YIn/AlGaAs2(110); ML-r2SCAN with HSE06 band edges (remark: this method failed a lab check); electron barrier: 0.70 eV
glassy Se87As13; ML-r2SCAN+rVV10 (remark: a learned potential made the glass); Young's modulus: 12.2 GPa
Li2NdAgBi (P4/nmm); ML-r²SCAN; resistivity at 300 K: 41.1 μΩ cm
BaAl2(100) surface (Fd-3m); ML-r²SCAN; surface energy: 0.66 J/m2
monolayer bismuth oxyiodide/rhenium(0001) interface; ML-r2SCAN+rVV10; unrelaxed work of separation: 0.72 J/m²
lanthanum indate/Bi0.5La0.5ScO3 heterojunction (substrate: SrTiO3(001)); an ML model of a dielectric-dependent hybrid+SOC (remark: this method failed a lab check); hole barrier from the first layer into the second: -0.60 eV
glassy TiO2-La2O3-SnO2 (molar ratio 53.3:18.3:28.4); ML-r²SCAN (remark: a learned potential made the glass); static dielectric constant: 22.1
TaH8Na6O6 (P-1); ML-r²SCAN; estimated band gap: 0.88 eV
CaSn3/silicon(100); ML-r²SCAN; interface energy: 0.54 J/m²
BaPd4In12 (Immm); ML-r2SCAN+rVV10; plasma frequency: 4.29 eV
amorphous Zr76Al24 oxynitride with 15% N; ML-r2SCAN with HSE06's shift (remark: a learned potential made the glass; this method failed a lab check); estimated Tauc gap: 3.94 eV
Ca2Si7O16(100) surface (P-4b2), from the bulk band edges; ML-r²SCAN; ionization potential: 7.91 eV
KOLi·4H2O(100) surface (P21/c), from the bulk band edges; ML-r2SCAN+rVV10; ionization potential: 5.38 eV
LaSbO4 (I41/amd), O interstitial; ML-HSE06 (remark: further charges may be stable); transition level above valence band (+1/0): 1.20 eV
Ba2HfSe2S2 (P-1), temperature: 300; ML-r2SCAN+rVV10; mean lattice thermal conductivity with one isotope of each element at 300 K by the Boltzmann equation in r2SCAN: 1.19 W/(m K)
HfP2O6 (Fdd2); ML-r²SCAN; hole mass: 2.24 m_e